Estimates, from a fitted model

Table. ML-estimated Debye characteristic temperature [K].
Hf$_{4}$OPd$_{2}$ [Fd$\bar{3}$m, No. 227]: 183
Pt$_{3}$Sn$_{2}$: 235
LaRu$_{2}$Sn$_{2}$: 240
Ge$_{1.8316}$Si$_{0.0964}$Sb$_{1.82}$Be$_{4.64}$Pb$_{0.613}$: 332
Pr$_{0.98}$Sb$_{0.81}$Se$_{1.16}$O$_{0.05}$: 236
Nb$_{2}$P$_{0.16}$As$_{0.84}$C: 524
Ni$_{0.6}$Mn$_{0.4}$: 424
NdNi2B2N: 467
Rh$_{2}$Sn$_{3}$ [P$\bar{3}$m1, No. 164]: 265
CrGaFe$_{0.56}$Rh$_{1.44}$: 356
Ce$_{3}$Hf$_{4}$P$_{13}$: 341
Pb$_{0.3}$Sn$_{0.11}$Se$_{0.89}$Te$_{0.7}$: 157
Mn$_{2.66}$Rh$_{5}$B$_{1.3}$Si$_{0.7}$: 355
FeSbTi: 347
Tb4Mg3La2: 184
Ag$_{3}$O$_{6}$TaZn$_{2}$: 285